crystal & functional & remark & density ρ [g/cm³] \\
\hline
amorphous Sb25Ag4Se41Te30 & ML-r2SCAN+rVV10 & a learned potential made the glass & 5.56 \\
amorphous Hf36Ge34Sr30 oxide & ML-r2SCAN+rVV10 & a learned potential made the glass & 6.07 \\
amorphous Te$_{66}$As$_{18}$Sb$_{12}$Ag$_{4}$ & ML-r2SCAN+rVV10 & a learned potential made the glass & 5.81 \\
amorphous Sn$_{0.37}$Ga$_{0.33}$In$_{0.3}$O$_{1.685}$ & ML-r2SCAN+rVV10 & a learned potential made the glass & 6.33 \\
amorphous Si$_{0.6}$Y$_{0.28}$Al$_{0.12}$O$_{1.06}$N$_{0.5}$ & ML-r2SCAN+rVV10 & a learned potential made the glass & 3.55 \\
amorphous hafnium aluminum oxynitride (Al/(Hf+Al) = 0.14, N/(N+O) = 0.5) & ML-r2SCAN+rVV10 & a learned potential made the glass & 9.40 \\
amorphous Si$_{0.75}$B$_{0.2}$Al$_{0.05}$O$_{0.43}$N$_{0.96}$ & ML-r2SCAN+rVV10 & a learned potential made the glass & 2.75 \\
amorphous Zn77In14Ga9 oxide & ML-r2SCAN+rVV10 & a learned potential made the glass & 5.75 \\
amorphous Si$_{0.74}$Al$_{0.26}$O$_{1.68}$N$_{0.13}$ & ML-r2SCAN+rVV10 & a learned potential made the glass & 2.42 \\
amorphous Co$_{64}$P$_{31}$Ti$_{5}$ & ML-DFT-r2SCAN & a learned potential made the glass & 7.40 \\
amorphous Ag$_{45}$Ga$_{31}$Ti$_{12}$Ge$_{12}$ & ML-r2SCAN+rVV10 & a learned potential made the glass & 7.86 \\
amorphous SiO$_{2}$-ZnO-In$_{2}$O$_{3}$-MgO (24.7 mol% ZnO, 7.5 mol% In$_{2}$O$_{3}$ and 5.4 mol% MgO, balance SiO$_{2}$) & ML-r2SCAN+rVV10 & a learned potential made the glass & 3.53 \\
amorphous Co63Si16B21 & ML-DFT-r2SCAN & a learned potential made the glass & 7.51 \\
amorphous Mo59Zr30B11 oxide & ML-r2SCAN+rVV10 & a learned potential made the glass & 4.70 \\
amorphous Co$_{47}$Ge$_{25}$P$_{20}$Zr$_{8}$ & ML-DFT-r2SCAN & a learned potential made the glass & 7.34 \\
amorphous Ta$_{2}$O$_{5}$-HfO$_{2}$-TiO$_{2}$ (25 mol% HfO$_{2}$ and 18.8 mol% TiO$_{2}$, balance Ta$_{2}$O$_{5}$) & ML-r2SCAN+rVV10 & a learned potential made the glass & 7.48 \\
amorphous P$_{51}$W$_{49}$ & ML-DFT-r2SCAN & a learned potential made the glass & 11.09 \\
amorphous HfO$_{2}$-B$_{2}$O$_{3}$ (25.8 mol% B$_{2}$O$_{3}$, balance HfO$_{2}$) & ML-r2SCAN+rVV10 & a learned potential made the glass & 6.93 \\
amorphous Hf67Si22La11 oxide & ML-r2SCAN+rVV10 & a learned potential made the glass & 7.51 \\
amorphous Mg83W17 oxide & ML-r2SCAN+rVV10 & a learned potential made the glass & 4.32 \\
amorphous Te$_{54}$Si$_{29}$Ag$_{17}$ & ML-r2SCAN+rVV10 & a learned potential made the glass & 5.36 \\
amorphous P$_{2}$O$_{5}$/In$_{2}$O$_{3}$-doped SnO$_{2}$ (12.5 mol% P$_{2}$O$_{5}$ and 6.5 mol% In$_{2}$O$_{3}$) & ML-r2SCAN+rVV10 & a learned potential made the glass & 5.66 \\
amorphous TeO$_{2}$-Al$_{2}$O$_{3}$ (26.6 mol% Al$_{2}$O$_{3}$, balance TeO$_{2}$) & ML-r2SCAN+rVV10 & a learned potential made the glass & 4.69 \\
amorphous Si72B28 oxynitride with 54% N & ML-r2SCAN+rVV10 & a learned potential made the glass & 2.52 \\